Formula; Theory; Remark; CBO (second layer relative to the first layer) [eV]
LaInO3/BaZr0.75Hf0.25O3 on BiScO3(001); an ML model of a dielectric-dependent hybrid+SOC; this method failed a lab check; -0.19